Machine-learning estimates, not calculations

crystal  theory  remark  work of separation [J/m2]
anti-CdI2-type Nb2C(01−12) with a Ni(001) overlayer  ML-r2SCAN+rVV10  this method has passed no lab check, and failed one on pairs that react  4.03
hexagonal La(0001)/cubic RuAl(111) interface  ML-r2SCAN+rVV10  -  4.36
Fm-3m PtIn2(111) on P-421m BaS3(101)  ML-r2SCAN+rVV10  this method failed a lab check: work of separation  0.76
trigonal HfS2(0001)/tetragonal MgF2(110) interface  ML-r2SCAN+rVV10  -  0.24